## TiFeRuGe (F4̄3m)
ML-DFT-r2SCAN results
remark: without LO-TO splitting
highest-frequency Γ mode without LO–TO splitting: 279 cm^-1

## Rb₂PdF₆ (P6₃mc)
ML-DFT-r2SCAN results
remark: without LO-TO splitting
highest-frequency Γ mode without LO–TO splitting: 605 cm^-1

## Y2Cu2In (P4/mbm)
ML-DFT-r2SCAN results
remark: without LO-TO splitting
highest-frequency Γ mode without LO–TO splitting: 190 cm^-1

## Co4SbAs2PO14 (P-1)
ML-r2SCAN+U results
remark: without LO-TO splitting
highest-frequency Γ mode without LO–TO splitting: 1044 cm^-1

## Ra₅Bi₂Sb₂SO₄ (Cc)
ML-DFT-HSE06 results
remark: without LO-TO splitting
highest-frequency Γ mode without LO–TO splitting: 489 cm^-1

## Fe₃Cr₃O₈ (C2/m)
ML-r2SCAN+U results
remark: without LO-TO splitting
highest-frequency Γ mode without LO–TO splitting: 664 cm^-1

## Pd₁₂H₁₆Br₂N₂Na₂O₇S₂ (C2)
ML-r2SCAN+rVV10 results
remark: without LO-TO splitting
highest-frequency Γ mode without LO–TO splitting: 3257 cm^-1

## Ba₂CoNbO₆ (P6₃/mmc)
ML-r2SCAN+U results
remark: without LO-TO splitting
highest-frequency Γ mode without LO–TO splitting: 808 cm^-1

## Fe₂Zr₃ (P3̄m1)
ML-DFT-r2SCAN results
remark: without LO-TO splitting
highest-frequency Γ mode without LO–TO splitting: 217 cm^-1

## Ba₃DyPb₂O₉ (P4/mmm)
ML-r2SCAN+U results
remark: without LO-TO splitting
highest-frequency Γ mode without LO–TO splitting: 670 cm^-1

## Ho₃AlS₆ (Cmc2₁)
ML-HSEsol results
remark: without LO-TO splitting
highest-frequency Γ mode without LO–TO splitting: 477 cm^-1

## BeScAlTiO6 (P212121)
ML-DFT-r2SCAN results
remark: without LO-TO splitting
highest-frequency Γ mode without LO–TO splitting: 895 cm^-1